ML-DFT (r2SCAN) gives ZnCu7Si16Tc4 [C2/m] a shear modulus of 91 GPa.
ML-r2SCAN+rVV10 with HSE06 band edges predicts that Li on Hg's site in Zn3Si3HgSe7 [C2/c] (remark: further charges may be stable) has a transition level above valence band (0/-1) of 0.35 eV.
ML-r2SCAN with HSE06 band edges gives TiAl3 on GaAs(001) (remark: this method failed a lab check) an electron barrier of 0.44 eV.
ML-HSE06+SOC predicts that the interface of InxGa1−xAs (x = 0.625) with InxGa1−xAs (x = 0.5625), pseudomorphic on ZnS0.25Te0.75(110) (remark: this method failed a lab check) has a hole barrier from the first layer into the second of 0.01 eV.
ML-r2SCAN+U predicts that orthorhombic Nb2CoCuTe2O12 [#19] has a formation energy of -1.83 eV/atom.
an ML model of the study of adsorption in HSE06 (starting from r2SCAN's structures) predicts that the rhombohedral Fe3GaC (10-11) surface [#166] has an adsorption energy of H2O by HSE06 of -0.58 eV.
ML-r2SCAN with HSE06 band edges gives Ti substituting for Hf in o-HfO2 [#29] (growth conditions giving the lowest defect formation energy) (remark: further charges may be stable) a formation energy with Fermi level in mid gap of 0.83 eV.
ML-DFT (r2SCAN) gives VPt2 deposited on CdZnTe2 (001) an interface energy of 1.11 J/m².